At the ML-r²SCAN level, SrMn2Al3 (P6/mmm, #191) shows a cohesive energy Ec of 3.40 eV per atom.

According to ML-r²SCAN, Cs3(TeO3)Cl (P3m1, #156) has a cohesive energy Ec of 3.52 eV per atom.

According to ML-r²SCAN, Ni3Ru4 (P2/c) has a cohesive energy Ec of 5.47 eV per atom.

According to ML-r²SCAN, Re2Ga2Si (I4/mmm) has a cohesive energy Ec of 5.23 eV per atom.

According to ML-r²SCAN, P2In3 (C2/c) has a cohesive energy Ec of 3.04 eV per atom.

According to ML-r²SCAN+rVV10, Mg6U3Sb7 (Pmn21, #31) has a cohesive energy Ec of 3.57 eV per atom.

At the ML-r²SCAN level, Ru23B6 (Fm-3m, #225) shows a cohesive energy Ec of 6.21 eV per atom.

At the ML-r²SCAN level, Zr7Sc26Ti3N36 (Cmmm) shows a cohesive energy Ec of 6.73 eV per atom.

According to ML-r²SCAN+rVV10, Tl2PaI4F2 (C2/m, #12) has a cohesive energy Ec of 3.88 eV per atom.

According to ML-r²SCAN, LiNiBi (F-43m) has a cohesive energy Ec of 2.96 eV per atom.

According to ML-r²SCAN, hydrogen (H) (P21212, #18) has a cohesive energy Ec of 2.51 eV per atom.

According to ML-r²SCAN, PtAgZn6 (P-6m2, #187) has a cohesive energy Ec of 2.38 eV per atom.